# Properties predicted by machine learning for materials that may not exist (not simulated directly)

TiRh<sub>3</sub>/GaAs(110) metal-semiconductor junction by ML-r2SCAN with HSE06 band edges (remark: this method failed a lab check) => φ<sub>Bn</sub> 0.58 eV
VGe<sub>2</sub>/InP(001) metal-semiconductor junction by ML-r2SCAN with HSE06 band edges (remark: this method failed a lab check) => φ<sub>Bn</sub> 0.34 eV